Approximate values: calculated results with some random noise added.

Using approximate HSE06, we find that the E_bind (> 0 is attractive) for neutral defects for B on Ga's site next to Li on Ga's site in wurtzite GaN (P63mc) is about 0.72 eV.
Approximate HSE06 puts the E_bind (> 0 is attractive) for neutral defects for the Be_{In}–N_{P} center in zinc-blende InP (F-43m) at -0.32 eV.
Approximate HSE06 | P on Si's site next to P on Si's site in α-quartz SiO2 (P3221) (remark: the host may rearrange around P_Si–P_Si(0)) | E_bind (> 0 is attractive) for neutral defects | about 2.8 eV
As for the v_{O}–H_{i} center in InGaZnO4 (P2/m, an ordered alloy), the E_bind (> 0 is attractive) for neutral defects with approximate HSE06 comes out at about 1.42 eV.
The approximate HSE06 result for the E_bind (> 0 is attractive) for neutral defects of the v_{O}–v_{Ti} center in rutile TiO2 (remark: sensitive to the host's soft mode; the host may rearrange around v_O–v_Ti(0); the host may rearrange around v_Ti(0)) is 4.63 eV.
Approximate HSE06 | Ca on Ga's site next to interstitial Be in wurtzite GaN (P63mc) | E_bind (> 0 is attractive) for neutral defects | 4.41 eV
